| formula | symmetry | system | functional | ionization potential [eV] |
|---|---|---|---|---|
| K₂HgSnTe₄ (102) | I4̄2m | - | ML-DFT (r2SCAN) | 4.66 |
| Mg2Ta2O7 | Fddd | (133) surface | ML-DFT (r2SCAN) | 7.26 |
| Si₃O₆I (112̄0) | R3̄m | - | ML-DFT (r2SCAN) | 6.21 |
| CaMnTe₂ (0001) | R3̄m | - | ML-r2SCAN+D4 | 5.00 |